formula  symmetry  method  electron polaron binding energy [meV]
rhombohedral CsBe2(BO3)Br2  R32  ML-DFT-r2SCAN  114
tetragonal Sr3La2O6  I4/mmm  ML-DFT-r2SCAN  177
orthorhombic RbBiGeS4  Pba2  ML-r²SCAN+rVV10 and r²SCAN  56
monoclinic KBa3Al5SiO12Te  P2  ML-DFT-r2SCAN  122
monoclinic Zn2Cd2TeSe3  C2  ML-r²SCAN+rVV10 and r²SCAN  9
NaTcO4  I41/a  ML-DFT-r2SCAN  220
triclinic HfScTlInCuSe8  P1  ML-DFT-r2SCAN  24
orthorhombic HgGa4O7  Pmn21  ML-DFT-r2SCAN  88
triclinic YPTe2S2  P-1  ML-r²SCAN+rVV10 and r²SCAN  23
orthorhombic Ba2YAlS5  Cmc21  ML-DFT-r2SCAN  62
triclinic SrAl4Si4O15  P-1  ML-DFT-r2SCAN  174
rhombohedral NH4Be2(ScO3)F2  R3  ML-r²SCAN+rVV10 and r²SCAN  395